Estimates for ideal, clean interfaces

{"compound": "Cs(110) [Im-3m] covered by Mo3B2(201) [P4/mbm]", "method": "estimated r2SCAN+rVV10", "work of separation per unit area [J m-2]": 1.01}
{"compound": "Ru(10-11) [P6_3/mmc] covered by Nb3Si(100) [P4_2/n]", "method": "estimated r2SCAN+rVV10", "work of separation per unit area [J m-2]": 5.11}
{"compound": "Pd2Ge(11-21) [P-62m] covered by Cd(10-11) [P6_3/mmc]", "method": "estimated r2SCAN+rVV10", "work of separation per unit area [J m-2]": 2.08}
{"compound": "P4/mbm Ta3B2(111) on Pm-3m HoTl(111)", "method": "estimated r2SCAN+rVV10", "work of separation per unit area [J m-2]": 3.28}
{"compound": "Al(111) on an OsO2(110) (rutile structure) substrate", "method": "estimated r2SCAN+rVV10", "remark": "this method has passed no lab check, and failed one on pairs that react", "interface separation energy [J m-2]": 2.81}
{"compound": "Ba(110) on OsO2(101) (rutile structure)", "method": "estimated r2SCAN+rVV10", "remark": "this method has passed no lab check, and failed one on pairs that react", "interface separation energy [J m-2]": 2.42}
{"compound": "HfZrO4(101) [P-1] [baddeleyite (-101)] covered by NbP(001) [I4_1md]", "method": "estimated r2SCAN+rVV10", "remark": "this method failed a lab check: work of separation", "work of separation per unit area [J m-2]": 2.45}
{"compound": "P6322 Ni3N(11-21) on P42/mnm RuO2(100)", "method": "estimated r2SCAN+rVV10", "work of separation per unit area [J m-2]": 2.17}
{"compound": "HfGeO4(001) [I4_1/a] covered by Ti5Se4(110) [I4/m]", "method": "estimated r2SCAN+rVV10", "remark": "this method failed a lab check: work of separation", "work of separation per unit area [J m-2]": 1.01}
{"compound": "YPd3(111) [Pm-3m] covered by TaN(10-10) [P-62m]", "method": "estimated r2SCAN+rVV10", "work of separation per unit area [J m-2]": 4.11}
{"compound": "IrO2(110) [P4_2/mnm] covered by Fe3Al2Si4(021) [Cmcm]", "method": "estimated r2SCAN+rVV10", "work of separation per unit area [J m-2]": 3.51}
{"compound": "Rh2O3(100) [Pbcn] covered by K(100) [Im-3m]", "method": "estimated r2SCAN+rVV10", "remark": "this method failed a lab check: work of separation", "work of separation per unit area [J m-2]": 1.53}
{"compound": "Pb(001) on a PdSi(111) (MnP structure) substrate", "method": "estimated r2SCAN+rVV10", "remark": "this method has passed no lab check, and failed one on pairs that react", "interface separation energy [J m-2]": 1.4}
{"compound": "HfB2(10-11) [P6/mmm] covered by SrGa4(101) [I4/mmm]", "method": "estimated r2SCAN+rVV10", "work of separation per unit area [J m-2]": 2.31}
{"compound": "PdCoO2(0001) [R-3m] covered by Hf3Ge2(100) [P4/mbm]", "method": "estimated r2SCAN+rVV10", "work of separation per unit area [J m-2]": 5.17}
{"compound": "Fd-3m LuRh2(100) on 4H SiC(11-20)", "method": "estimated r2SCAN+rVV10", "remark": "this method failed a lab check: work of separation", "work of separation per unit area [J m-2]": 3.36}
{"compound": "BaPd(010) [Cmcm] covered by Mo2N(001) [I4_1/amd]", "method": "estimated r2SCAN+rVV10", "work of separation per unit area [J m-2]": 1.21}
{"compound": "KAgO(101) [I4/mmm] covered by Pd2Si(11-21) [P-62m]", "method": "estimated r2SCAN+rVV10", "remark": "this method failed a lab check: work of separation", "work of separation per unit area [J m-2]": 1.45}
{"compound": "BaBiO3(010) [C2/m] covered by W(110) [Im-3m]", "method": "estimated r2SCAN+rVV10", "remark": "this method failed a lab check: work of separation", "work of separation per unit area [J m-2]": 3.45}
{"compound": "Cmce Ga(001) on C2/m As2Te3(001)", "method": "estimated r2SCAN+rVV10", "remark": "this method failed a lab check: work of separation", "work of separation per unit area [J m-2]": 0.52}
{"compound": "SnSe2(0001) [P-3m1] covered by Zr2InN(10-10) [P6_3/mmc]", "method": "estimated r2SCAN+rVV10", "remark": "this method failed a lab check: work of separation", "work of separation per unit area [J m-2]": 1.62}
{"compound": "Pm-3m FeNi3(111) on Im-3m Na(110)", "method": "estimated r2SCAN+rVV10", "work of separation per unit area [J m-2]": 1.58}
{"compound": "P4/nmm TmOI(001) on F-43m GaP(100)", "method": "estimated r2SCAN+rVV10", "work of separation per unit area [J m-2]": 0.36}
{"compound": "NbIr(110) [P4/mmm] covered by PrH2(111) [Fm-3m]", "method": "estimated r2SCAN+rVV10", "work of separation per unit area [J m-2]": 2.73}
{"compound": "NbSb2(10-1) [C2/m] covered by Ti3Se4(10-10) [P6_3/m]", "method": "estimated r2SCAN+rVV10", "work of separation per unit area [J m-2]": 1.36}
{"compound": "CoGe2(111) [Cmce] covered by SrRuO3(010) [Pnma]", "method": "estimated r2SCAN+rVV10", "work of separation per unit area [J m-2]": 2.25}
{"compound": "Ta(100) [Im-3m] covered by MgPd(110) [Pm-3m]", "method": "estimated r2SCAN+rVV10", "work of separation per unit area [J m-2]": 3.14}
{"compound": "K2SnCl6(100) [Fm-3m] covered by LiTl(100) [Pm-3m]", "method": "estimated r2SCAN+rVV10", "remark": "this method failed a lab check: work of separation", "work of separation per unit area [J m-2]": 1.31}
{"compound": "MgPd(110) [Pm-3m] covered by Zr5Ge3(10-10) [P6_3/mcm]", "method": "estimated r2SCAN+rVV10", "work of separation per unit area [J m-2]": 3.01}
{"compound": "C2/m CuAl(001) on Fm-3m CoSi2(111)", "method": "estimated r2SCAN+rVV10", "work of separation per unit area [J m-2]": 2.54}
{"compound": "Fd-3m LuIr2(100) on P4/mmm Sr2Nb5O9(001)", "method": "estimated r2SCAN+rVV10", "work of separation per unit area [J m-2]": 2.11}
{"compound": "KMgF3(100) [Pm-3m] covered by Bi4O7(010) [P-1]", "method": "estimated r2SCAN+rVV10", "work of separation per unit area [J m-2]": 0.27}